Machine-learning estimates, not calculations

monoclinic HfO2, Ba on the Hf sublattice with substitutional Se on the O site as its nearest neighbour by ML-estimated HSE06 → binding energy of the complex formed via Ba_Hf(-2) + Se_O(0) → Ba_Hf–Se_O(-2) 0.62 eV